Rough figures, taken from calculations and perturbed at random

m-HfO2, Sn_Hf substitutional defect adjacent to one Sr atom in place of a host Hf atom by approximate HSE06 (remark: the host may rearrange around Sn_Hf–Sr_Hf(+1); a lower state of Sn_Hf–Sr_Hf(+1) may be missing; the host may rearrange around Sr_Hf(+1)) -> pair binding energy at total charge +1 0.04 eV
4H-SiC, complex of a C_i interstitial and interstitial hydrogen by approximate HSE06 -> binding energy at E_F = the valence band's top 0.25 eV